Rough figures, taken from calculations and perturbed at random

When S on the N site next to the H interstitial in wurtzite gallium nitride is calculated with approximate HSE06, the transition level above valence band (+2/0) is 1.79 eV.
When Al on the Zr site next to Y on the Zr site in monoclinic HZO (Pc, monoclinic) (alloy with ordered site occupancy) is calculated with approximate HSE06, the binding energy (positive if they attract) (between neutral defects) is 1.59 eV.
We ran approximate HSE06 on F on O's site next to N on O's site in monoclinic HfO2 (P21/c) and found that its transition level above valence band (0/-1) is 5.69 eV.
When Ca on the Al site next to Zn on the Al site in sapphire (alumina) is calculated with approximate HSE06 (remark: the host may rearrange around Ca_Al–Zn_Al(+1)), the binding energy (positive if they attract) (Ca_Al(+1) + Zn_Al(0) → Ca_Al–Zn_Al(+1)) is 0.54 eV.